Approximate values from a learned model for known or invented materials (not simulated directly).

Calculations on ZrCoNiPRh (space group Cmmm) with ML-r2SCAN+rVV10 yield a sunlight absorbed by an opaque piece of 43.2 %.
Calculations on Ti5GaGe2 (space group I4/mcm) with ML-DFT-r2SCAN yield a lowest plasma frequency of 1.89 eV.
With ML-DFT-r2SCAN, we obtain for InAgCoRu (space group P6_3/m, no. 176) a transverse sound speed of 2.10 km/s.
With ML-r2SCAN+rVV10 shifted to the HSE06 gap, we obtain for C5H11NNiO7S (space group P2_1, no. 4) an efficiency of an ideal solar cell 0.5 μm thick by direct absorption of 0.0 %.
With ML-DFT-r2SCAN, we obtain for AgZn2Hf (space group Fm-3m, no. 225) a transverse sound speed of 2.00 km/s.
With ML-DFT-r2SCAN, we obtain for CaRu2Sc3Y (space group P4/nmm, no. 129) a net moment of 0.001 μB/atom.
Calculations on Os2CoZrB (space group P4/mmm, no. 123) with ML-DFT-r2SCAN yield a colour CIELAB (L*) of 74.8.
Calculations on Mn3Pt4PdSr2 (space group P-4m2, no. 115) with ML-DFT-r2SCAN yield a least unscreened plasma energy over polarisations of 2.65 eV.
Calculations on U2In (space group P63/mmc) with ML-DFT-r2SCAN yield a lowest plasmon of 14.1 eV.
Calculations on VKRb2Te4 (space group Fddd, no. 70) with ML-r2SCAN+rVV10 yield a vibrational free energy (298 K) of -74 meV/atom.
Calculations on In0.6875Al0.1875Ga0.125As0.6875Sb0.3125/In0.3125Al0.625Ga0.0625As on InP(001) with ML-HSE06 + spin-orbit coupling yield an estimated second layer's gap of 1.58 eV.
Calculations on Zn3AgRh2Hf3 (space group P-62m, no. 189) with ML-DFT-r2SCAN yield an interband ε2 (0.75 eV) of 54.
With ML-DFT-r2SCAN, we obtain for WRu5 (space group Cmmm) a reflectance (633 nm) of 69.6 %.
Calculations on Sn6NbTa2Y3O18 (space group P-1, no. 2) with ML-r2SCAN+U yield a Poisson ratio of 0.233.
With ML-DFT-r2SCAN, we obtain for Al3Ir2 (space group I4/mmm, no. 139) an interband ε2 (2 eV) of 11.3.
With ML-DFT-r2SCAN, we obtain for Cu4Sc (space group I4/m, no. 87) an interband ε2 (1.5 eV) of 32.6.